ScGa<sub>6</sub>Pd (P4/mmm) / ML-r2SCAN / resistivity × MFP along the best axis 14.3 ×10⁻¹⁶ Ω m²
Y<sub>2</sub>PdPt<sub>5</sub> (Pbam) / ML-r2SCAN / resistivity × MFP along the best axis 12.1 ×10⁻¹⁶ Ω m²
Sc<sub>2</sub>In<sub>2</sub>N (R-3m) / ML-r2SCAN / resistivity × MFP along the best axis 12.2 ×10⁻¹⁶ Ω m²
TiPd<sub>6</sub>Au<sub>5</sub> (Immm) / ML-r2SCAN / resistivity × MFP along the best axis 14.8 ×10⁻¹⁶ Ω m²